# Surrogate-model predictions

[ML-r2SCAN+rVV10] P63/mmc Zn(0001) on R-3 MgPSe3(0001): interfacial dipole energy = 0.05 eV
[ML-r2SCAN+rVV10 with HSE06 band edges] triclinic AgP15 (P-1), Se dopant on a P site, under the most favorable growth conditions for the defect (remark: further charges may be stable): defect formation energy at the valence band maximum (q = -1) = 2.24 eV
[ML-r2SCAN] V5GaB2 (I4/mcm): C12 = 96 GPa
[ML-r2SCAN] orthorhombic Ti2Ca5As4 (Cmce): C33 = 98 GPa
[ML-HSE06] monoclinic AlIn2AsP2 (C2): Δn = 0.020
[ML-r2SCAN+rVV10] cubic Hg9Ag2Se6I2F6 (I213): phonon free energy Fph(600 K) = -242 meV/atom
[ML-r2SCAN] LuRh3 (Pm-3m): absorptive part of the interband relative permittivity at 0.75 eV = 47.0
[ML-HSE06] orthorhombic Ba2O3 (Fdd2): sub-bandgap reflectance = 0.091